Rough figures, taken from calculations and perturbed at random

Task: estimate the approximate HSE06 hybrid DFT result for the Hf_Al–Mg_Al center in alpha-Al2O3 (R-3c, No. 167).
Answer: transition level above valence band (+1/0) 0.04 eV

Q: What does approximate HSE06 hybrid DFT give for the N_C–Si_C center in cubic diamond (C)?
A: The transition level above valence band (+1/0) is 3.97 eV.

Task: estimate the approximate HSE06 hybrid DFT result for the V_Si–H_i center in zircon (ZrSiO4) (remark: the host may rearrange around v_Si–H_i(+1); the host may rearrange around v_Si–H_i(0)).
Answer: transition level above valence band (+1/0) 1.93 eV

Q: What does approximate HSE06 hybrid DFT give for the Sc_Si–V_Si center in 4H-SiC (remark: Sc_Si–v_Si(-2) can rearrange into a lower defect; Sc_Si–v_Si(-3) can rearrange into a lower defect; Sc_Si–v_Si can rearrange into a lower defect)?
A: The transition level above valence band (-2/-3) is 2.43 eV.